Properties predicted by machine learning.

When Ca4LaZnBi4Rh3Au (Pm) is calculated with ML-r2SCAN meta-GGA (remark: without LO-TO splitting), the top zone-centre optical mode is 212 cm^-1.

We ran ML-r2SCAN meta-GGA on a-Si0.78P0.12Hf0.1O2.06 (remark: a learned potential made the glass) and found that its static dielectric constant is 4.55.

We ran ML-r2SCAN+U on a (041) slab of magnesium chromium tungsten oxide Mg2CrWO8 (Cmcm, orthorhombic) and found that its surface energy γ is 0.52 J/m2.

We ran ML-r2SCAN+rVV10 on a (001) slab of Sc6Pd5 intermetallic (Immm, orthorhombic) and found that its work function φ is 3.22 eV.

When β-Al0.75In0.5Ga0.75O3/β-Al1.25In0.25Ga0.5O3 grown on β-AlGaO3(010) is calculated with an ML model of a dielectric-dependent hybrid with spin–orbit coupling (remark: this method failed a lab check), the electron barrier from β-Al0.75In0.5Ga0.75O3 into β-Al1.25In0.25Ga0.5O3 is 0.90 eV.

We ran ML-DFT (PBEsol) on a (114) slab of iron palladium germanide FePd3Ge12 (P4/mmm, tetragonal) and found that its work function φ is 4.54 eV.

We ran ML-r2SCAN meta-GGA on a CuAl2/AlAs (001) Schottky junction and found that its interfacial energy is 1.03 J/m2.

When the thulium manganese niobium silicide TmMn16NbSi3 (R-3m, rhombohedral) is calculated with ML-r2SCAN meta-GGA, the elastic shear modulus is 78 GPa.